At the ML-r2SCAN+rVV10 shifted to the HSE06 gap level, F6 Te1 [Pnma, orthorhombic] shows a V_d of 80.

At the ML-r2SCAN+rVV10 shifted to the HSE06 gap level, Ge1 Na6 S4 [P63mc, hexagonal] shows a V_d of 8.4.

According to ML-r2SCAN shifted to the HSE06 gap, K1 O8 Sm1 Te2 [C2/c, monoclinic] has a V_d of 35.3.

At the ML-r2SCAN shifted to the HSE06 gap level, Ti3GePdO10 [P-3] shows a V_d of 12.2.

According to ML-r2SCAN+rVV10 shifted to the HSE06 gap, Br6 Gd1 Na3 [C2, monoclinic] has a V_d of 43.2.

At the ML-r2SCAN+rVV10 shifted to the HSE06 gap level, C6H8Br2HgN2 [P-1, triclinic] shows a V_d of 23.2.

According to ML-r2SCAN with independent particles and G0W0's gap, Hf3O3N2 [Cmcm] has a V_d of 32.5.

At the ML-r2SCAN+U shifted to the HSE06 gap level, Mn1 Na2 O6 Te1 [R3, rhombohedral] shows a V_d of 18.1.

According to ML-r2SCAN+rVV10 shifted to the HSE06 gap, ordered Hg0.25Cd0.75Br2 [R-3m, rhombohedral] has a V_d of 20.1.

At the ML-r2SCAN+U shifted to the HSE06 gap level, Cs1 F6 Mg1 Sc1 [P1, triclinic] shows a V_d of 87.

At the ML-r2SCAN+rVV10 shifted to the HSE06 gap level, PC2NO4F8 [C2/c] shows a V_d of 44.6.

According to ML-r2SCAN shifted to the HSE06 gap + SOC, In(CN2)F [Cmmm] has a V_d of 24.9.

According to ML-r2SCAN+rVV10 shifted to the HSE06 gap, Na3PuP2S8 [P21/c] has a V_d of 23.3.

At the ML-r2SCAN shifted to the HSE06 gap level, Na2HgPdF6 [P1] shows a V_d of 29.7.

At the ML-r2SCAN shifted to the HSE06 gap level, Hg1 Mg2 S4 Zn1 [Pmn21, orthorhombic] shows a V_d of 13.6.

According to ML-r2SCAN+rVV10 shifted to the HSE06 gap, Rb2K2CaBr6 [C2/m] has a V_d of 36.9.